Surrogate-model predictions

Mo$_2$C (110) (ζ-Fe2N type) with a Be (0001) overlayer by ML-predicted r²SCAN+rVV10 (remark: this method has passed no lab check, and failed one on pairs that react) -> separation work 3.9 J m-2
HfB$_{12}$ (110) deposited on LaGa$_2$ (10-12) by ML-predicted r²SCAN+rVV10 -> ideal work of separation (W$_{sep}$) 3 J m-2
Sr(111) on Al-ended LiAlO2(101) (γ-LiAlO2 structure) by ML-predicted r²SCAN+rVV10 (remark: this method failed a lab check: a work of adhesion's change between two substrates) -> separation work 1.6 J m-2
TiAlN$_2$ (001) [rock salt (100)] deposited on BaH$_2$ (001) by ML-predicted r²SCAN+rVV10 (remark: this method failed a lab check: work of separation) -> ideal work of separation (W$_{sep}$) 1 J m-2
Bi (01-12) deposited on RhTe (10-10) by ML-predicted r²SCAN+rVV10 -> ideal work of separation (W$_{sep}$) 0.7 J m-2
V-terminated V$_3$Si (001) (A15 type) with a Rh (001) overlayer by ML-predicted r²SCAN+rVV10 (remark: this method has passed no lab check, and failed one on pairs that react) -> separation work 5.8 J m-2
Pm-3m HoTl(100) on Fm-3m Mg2Si(110) by ML-predicted r²SCAN+rVV10 (remark: this method failed a lab check: work of separation) -> ideal work of separation (W$_{sep}$) 1.9 J m-2
P63/mmc Ti2AlC(0001) on I4/mmm Ba2PbO4(001) by ML-predicted r²SCAN+rVV10 (remark: this method failed a lab check: work of separation) -> ideal work of separation (W$_{sep}$) 4.4 J m-2